Surrogate-model predictions

[surrogate HSE06] β-Ga2O3, cobalt interstitial beside an Al_Ga substitution: binding energy (attraction positive) for Al_Ga(0) + Co_i(+2) → Al_Ga–Co_i(+2) = -0.04 eV
[ML-predicted HSE06] bulk 2H-MoS2, substitutional N on the S site and the Sn_Mo substitutional defect on neighbouring sites: binding energy (attraction positive) for N_S(-1) + Sn_Mo(-2) → N_S–Sn_Mo(-3) = -0.75 eV
[surrogate HSE06] quartz (SiO2) in P3221, P on O's site next to interstitial H (remark: shallow levels aren't counted): transition level for +2/+1 relative to the VBM = 1.39 eV
[ML-estimated r2SCAN] ZnS in F-43m, Hf_i in the 0 charge state, zinc-blende: diffusion barrier = 1.34 eV
[ML-HSE06] monoclinic HfO2, vacancy of O next to interstitial Ni (remark: shallow levels aren't counted): -1/-2 thermodynamic level (from VBM) = 5.21 eV
[estimated HSE06] zinc-blende ZnTe, complex of Sr at a Zn site and a F_i interstitial (remark: shallow levels aren't counted): transition level for +1/0 relative to the VBM = 0.16 eV
[estimated HSE06] wurtzite GaN in P63mc, Ba on Ga's site next to Si on N's site (remark: shallow levels aren't counted): +5/+4 thermodynamic level below the CBM = 2.93 eV
[ML-estimated HSE06] diamond cubic Si in Fd-3m, Al on Si's site next to Zn on Si's site (remark: shallow levels aren't counted): position of the 0/-1 level above the VBM = 0.28 eV
[ML-estimated HSE06] 4H-SiC, Be on Si's site next to Re on C's site: complex binding energy, Be_Si(-1) + Re_C(+3) → Be_Si–Re_C(+2) = 3.19 eV
[ML-estimated HSE06] zinc-blende GaSb, beryllium interstitial beside yttrium in place of one gallium atom: fixed-charge binding energy for Y_Ga(0) + Be_i(+2) → Y_Ga–Be_i(+2) = 0.2 eV
[surrogate r2SCAN] WS2 in P63/mmc, interstitially diffusing As carrying total charge +1, bulk 2H: migration enthalpy = 0.78 eV
[estimated HSE06] beta-Si3N4, Lu-on-Si substitution paired with a single Ge atom replacing Si at nearest-neighbour distance: complex binding energy for total charge -3 = -0.59 eV
[ML-estimated r2SCAN] BN, Sr_B–V_B complex [-4], zinc-blende: migration barrier = 3.67 eV
[ML-estimated HSE06] zinc-blende CdTe in F-43m, C_Cd-Hf_Cd complex: binding energy (positive if they attract) (Fermi level at the valence band's top) = -0.79 eV
[surrogate HSE06] germanium, Ga replacing a Ge atom next to an O interstitial: binding energy when E_F lies at the conduction band's bottom = 0.12 eV
[ML-estimated HSE06] rutile TiO2, interstitial H next to interstitial N (remark: shallow levels aren't counted): E(+3/+2) − E_VBM = 1.32 eV